Machine-learning estimates, not calculations

[surrogate HSE06] quartz-type GeO2, single As atom replacing O as a nearest neighbour of one Fe atom in an interstitial position (remark: shallow levels aren't counted): transition level above valence band (+4/+3) = 0.38 eV
[estimated HSE06] monoclinic HfO2 (P21/c), 1NN complex of the B-on-Hf substitution with the Mn-on-Hf substitution (remark: shallow levels aren't counted): transition level above valence band (+3/+2) = 0.18 eV
[ML-predicted HSE06] 4H-SiC, B_C-F_C complex (remark: shallow levels aren't counted): location of ε(+2/0) above the valence band edge = 1.41 eV
[ML-estimated HSE06] Hf0.5Zr0.5O2 in hafnia's polar orthorhombic form, with Hf and Zr in alternate (001) planes, Al on Hf's site next to S on O's site (remark: shallow levels aren't counted): thermodynamic charge transition level (+5/+3) from the valence band = 1.34 eV
[estimated HSE06] θ-Al2O3, interstitial Ni beside Li replacing an Al atom (remark: shallow levels aren't counted): ε(+2/0) referenced to the valence band edge = 1.05 eV
[ML-estimated HSE06] wurtzite GaN, complex of a Be_i interstitial and a Ga atom at an interstitial site (remark: shallow levels aren't counted): +3/+2 thermodynamic level (from VBM) = 2.51 eV
[estimated HSE06] rock-salt MgO, B occupying one Mg site and the As_O substitutional defect side by side (remark: shallow levels aren't counted): thermodynamic charge transition level (+4/+2) from the valence band = 1.24 eV
[ML-estimated HSE06] HfSiO4 (I41/amd), N_O-Cu_i pair (remark: shallow levels aren't counted): energy of the +2/+1 transition above the valence band top = 1.5 eV
[estimated HSE06] alpha-quartz silicon(IV) oxide, defect pair of the vanadium interstitial and the K interstitial (remark: shallow levels aren't counted): acceptor level (0/-1) above Ev = 7.38 eV
[surrogate HSE06] monoclinic ZrO2 (P21/c), substitutional sulfur on the oxygen sublattice next to a chromium atom at an interstitial site (remark: shallow levels aren't counted): location of ε(+3/+2) above the valence band edge = 1.88 eV
[surrogate HSE06] tetragonal SrTiO3 (I4/mcm), B atom occupying a Sr site paired with a Co atom at an interstitial site (remark: shallow levels aren't counted): thermodynamic charge transition level (+3/+2) from the valence band = 2.07 eV
[ML-HSE06] zinc-blende GaAs, gallium vacancy next to an extra, interstitial nickel atom (remark: shallow levels aren't counted): 0/-1 level relative to the VBM = 0.07 eV
[ML-predicted HSE06] zinc-blende CdTe, Cl on Te's site next to La on Cd's site (remark: shallow levels aren't counted): ε(+2/0) − E_V = 1.33 eV
[surrogate HSE06] zinc-blende GaSb (F-43m), Ge on Ga's site next to interstitial Cu (remark: shallow levels aren't counted): ε(+2/0) above the valence band maximum = 0.63 eV
[ML-predicted HSE06] beta-Ga2O3 (C2/m), first-neighbour pair formed by the Mo-on-Ga substitution and a single O vacancy (remark: shallow levels aren't counted): +5/+4 charge-state transition energy above the VBM = 0.73 eV
[ML-estimated HSE06] wurtzite AlN, Re substituting for Al with one S atom in place of a host N atom as its nearest neighbour (remark: shallow levels aren't counted): (+1/0) level measured from the valence band maximum = 3.77 eV
[surrogate HSE06] zinc-blende InP, complex of hafnium in place of one indium atom and molybdenum at an indium site (remark: shallow levels aren't counted): +1/0 thermodynamic level (from VBM) = 1.07 eV
[estimated HSE06] zinc-blende AlAs, I-on-As substitution and Hf substituting for Al side by side (remark: shallow levels aren't counted): transition level above valence band (+1/0) = 1.82 eV
[estimated HSE06] rutile TiO2, As occupying one O site and substitutional Ga on the Ti site on neighbouring sites (remark: shallow levels aren't counted): ε(+4/+2) above the valence band maximum = 1.87 eV
[estimated HSE06] SiGe, ordered as zinc blende (the real alloy is random), substitutional C on the Si site next to F on the Ge sublattice (remark: shallow levels aren't counted): transition level above valence band (-1/-2) = 1.05 eV
[surrogate HSE06] hexagonal La2O3, complex of Ta substituting for La and interstitial N (remark: shallow levels aren't counted): ε(+5/+4) referenced to the valence band edge = 1.26 eV
[surrogate HSE06] beta-Si3N4 (P63/m), Se substituting for N next to Si in place of one N atom (remark: shallow levels aren't counted): transition level for 0/-2 relative to the VBM = 4.93 eV
[ML-HSE06] bulk 2H-WS2, Zn substituting for W next to Zn in place of one W atom (remark: shallow levels aren't counted): E(-2/-3) − E_VBM = 1.17 eV
[ML-estimated HSE06] silicon, Si_i interstitial beside a N interstitial (remark: shallow levels aren't counted): +1/-1 level, VBM-referenced = 1.09 eV